Rough figures, taken from calculations and perturbed at random

Calculations on S on O's site next to interstitial K in alpha-quartz SiO2 (space group P3221) with approximate HSE06 (remark: S_O–K_i(+2) is lower with its parts further apart; S_O(+2) may not be converged; the host may rearrange around S_O(+2)) yield a pair binding energy (energy cost of separating the pair) for Fermi level at the valence band maximum of -0.86 eV.
Calculations on Br$_{i}$ migration in GaP (1+ charge state) with approximate r2SCAN yield a 3D migration barrier of 0.5 eV.
Calculations on the silicon-nitrogen pair (Si$_{Ga}$–N$_{O}$) in β-Ga$_2$O$_3$ (space group C2/m) with approximate HSE06 (remark: the host may rearrange around N_O–Si_Ga(+6); N_O–Si_Ga(+6) may not be converged; N_O–Si_Ga(+5) is lower with its parts further apart; N_O–Si_Ga(+5) has rearranged away from the named sites; the host may rearrange around N_O–Si_Ga(+5); N_O–Si_Ga(+5) may not be converged) yield a trap depth E$_c$ − E$_t$ (6+/5+) of 3.61 eV.
With approximate HSE06, we obtain for C on O's site next to Si on Zr's site in monoclinic ZrO2 (space group P21/c) a trap level E$_t$ − E$_v$ (3+/2+) of 2.6 eV.
Calculations on Sc on Hf's site next to Ti on Hf's site in HfZrO4 (space group Pc) (an ordered alloy) with approximate HSE06 yield a trap depth E$_c$ − E$_t$ (-/2-) of 1.57 eV.
With approximate HSE06, we obtain for the fluorine-aluminum pair (F$_{O}$–Al$_{Hf}$) in monoclinic HfO$_2$ (space group P2$_1$/c) a pair binding energy (energy cost of separating the pair) for (Al$_{Hf}$–F$_{O}$)$^{0}$ formed from Al$_{Hf}^{-}$ + F$_{O}^{+}$ of 0.26 eV.
Calculations on the nitrogen-carbon pair (N$_{O}$–C$_{Al}$) in sapphire (Al$_2$O$_3$) with approximate HSE06 yield a trap level E$_t$ − E$_v$ (2-/3-) of 7.83 eV.
With approximate r2SCAN, we obtain for P$_{i}$ migration in bixbyite Y$_2$O$_3$ (5+ charge state) (remark: r2SCAN's barrier changed by -0.50 eV from the smaller supercell to the larger, so it may not be converged in the cell's size) a 3D migration barrier of 2.96 eV.
With approximate r2SCAN, we obtain for C$_{i}$ migration in Au a 3D migration barrier of 0.33 eV.
With approximate HSE06, we obtain for the hydrogen-vacancy pair (H$_{i}$–V$_{Si}$) in β-Si$_3$N$_4$ (remark: the host may rearrange around v_Si–H_i(0); v_Si can rearrange into a lower defect) a pair binding energy (energy cost of separating the pair) for neutral pair from neutral constituents of 5.29 eV.
Calculations on the hydrogen-aluminum pair (H$_{i}$–Al$_{Sc}$) in C-type Sc$_2$O$_3$ with approximate HSE06 (remark: Al_Sc–H_i(-1) is lower with its parts further apart) yield a trap level E$_t$ − E$_v$ (+/-) of 4.39 eV.
Calculations on Ge on Ga's site next to Ge on Ga's site in wurtzite GaN (space group P63mc) with approximate HSE06 yield a pair binding energy (energy cost of separating the pair) for (Ge$_{Ga}$–Ge$_{Ga}$)$^{2+}$ formed from Ge$_{Ga}^{+}$ + Ge$_{Ga}^{+}$ of -0.36 eV.
With approximate HSE06, we obtain for the vacancy-gallium pair (V$_{Mg}$–Ga$_{Mg}$) in MgO a pair binding energy (energy cost of separating the pair) for (Ga$_{Mg}$–V$_{Mg}$)$^{-}$ formed from Ga$_{Mg}^{+}$ + V$_{Mg}^{2-}$ of 1.11 eV.
With approximate HSE06, we obtain for a boron vacancy (V$_{B}$) in h-BN (space group P6$_3$/mmc) (remark: v_B can rearrange into a lower defect) a trap level E$_t$ − E$_v$ (-/2-) of 4.44 eV.
Calculations on Ti$_{i}$ migration in bulk 2H-WSe$_2$ (1+ charge state, unpaired electrons: 3) with approximate HSE06 yield a migration energy in the (0 0 1) plane of 0.21 eV.
With approximate HSE06, we obtain for Sn migration by the vacancy mechanism in GaSb (space group F-43m) (zinc-blende, on Ga's site, paired with a vacancy of Ga, charge -2) a 3D migration barrier of 1.94 eV.